* monoclinic Ca$_2$NpMoSe$_6$ in C2/m: ML-r2SCAN+U splitting between the top valence band and the next same-spin band 0.104 eV
* monoclinic Rb$_2$CaNpSe$_4$ in P2/m: ML-r2SCAN+rVV10 splitting between the top valence band and the next same-spin band 0.137 eV
* Pt15IrSe16 in Fmmm: ML-r2SCAN splitting between the top valence band and the next same-spin band 0.050 eV
* monoclinic Na$_2$ScPuS$_4$ in P2/m: ML-r2SCAN splitting between the top valence band and the next same-spin band 0.143 eV
* trigonal URb$_{12}$H$_{12}$ in P31c: ML-r2SCAN splitting between the top valence band and the next same-spin band 0.015 eV
* trigonal Ca$_2$CuSn$_2$F$_{14}$ in P-3: ML-r2SCAN splitting between the top valence band and the next same-spin band 0.576 eV
* monoclinic Ca$_2$La$_4$TiCo$_2$O$_{14}$ in Pm: ML-r2SCAN+U splitting between the top valence band and the next same-spin band 0.018 eV
* rhombohedral Rb$_3$MnRh$_3$S$_8$ in R-3m: ML-r2SCAN splitting between the top valence band and the next same-spin band 0.002 eV
* monoclinic Pm$_2$MgTa$_2$RuBr$_{22}$ in C2/m: ML-r2SCAN+rVV10 splitting between the top valence band and the next same-spin band 0.086 eV
* cubic Tl$_4$CaPu$_3$O$_{12}$ in Im-3m: ML-r2SCAN splitting between the top valence band and the next same-spin band 0.189 eV
* Sn12H8CoCuN8O4 in C2/c: ML-r2SCAN+rVV10 splitting between the top valence band and the next same-spin band 0.015 eV
* rhombohedral Cs$_2$LuVF$_6$ in R-3m: ML-r2SCAN+U splitting between the top valence band and the next same-spin band 0.005 eV
* monoclinic O$_{12}$H$_8$MnN$_4$S$_2$ in C2/c: ML-r2SCAN+rVV10 splitting between the top valence band and the next same-spin band 0.030 eV
* monoclinic BaCoP$_2$O$_7$ in P2$_1$/c: ML-r2SCAN+U splitting between the top valence band and the next same-spin band 0.000 eV
* tetragonal Yb$_3$Gd$_2$Cl$_5$O$_5$ in P4mm: ML-r2SCAN+rVV10 splitting between the top valence band and the next same-spin band 0.006 eV
* orthorhombic Ra$_4$FeTa$_{10}$O$_{30}$ in Imm2: ML-r2SCAN+U splitting between the top valence band and the next same-spin band 1.247 eV